A fitted model's guesses for materials that may not exist

formula  symmetry  case  functional  remark  result
K2CeTeO6  Immm  -  ML-r2SCAN meta-GGA  -  effective mass (holes) 2.4 mₑ
amorphous C56Al28H16 at 1.859 g/cm³  -  -  ML-r²SCAN+rVV10  a learned potential made the glass  formation energy relative to the pure elements 0.2 eV per atom
CaHgSi  F-43m  -  ML-r2SCAN meta-GGA  -  unscreened plasma frequency 1.8 eV
melt-quenched amorphous Zn18.2La11.1W6.7Ga3.6O60.4  -  -  ML-r2SCAN meta-GGA  a learned potential made the glass  static relative permittivity 18
Ba2Y3N5O5  Pban  -  ML-r²SCAN+rVV10  -  electron effective mass m* 2.3 mₑ
RhPdGe2 (rhodium palladium germanide)  P21/m  (100) surface  ML-RPBE  -  adsorption energy of atomic oxygen at the GGA-RPBE level 1.0 eV
melt-quenched amorphous germanium-antimony-tellurium-selenium (40 at.% Ge, 17 at.% Sb, 21 at.% Te and 22 at.% Se)  -  -  ML-r2SCAN meta-GGA  a learned potential made the glass  static relative permittivity 29
Pt2Te3(0001) on a WS2(0001) substrate  -  -  ML-r²SCAN+rVV10 with HSE06 band edges  this method failed a lab check  electron barrier height 0.7 eV
bixbyite-structured In2O3(110)–Bi(0001) interface  -  -  ML-r²SCAN+rVV10  this method failed a lab check  work of separation 0.7 J m⁻²
melt-quenched amorphous Ta14.9Zr11.6Mg6.6O66.9  -  -  ML-r2SCAN meta-GGA  a learned potential made the glass  static relative permittivity 19
Sc7CrV8O32 (scandium chromium vanadium oxide)  C2  -  ML-r2SCAN meta-GGA  -  shear elastic modulus 55 GPa
Sr3Ca12La3Mg12In22  P23  (100) surface  ML-r2SCAN meta-GGA  -  specific surface energy 0.7 J m⁻²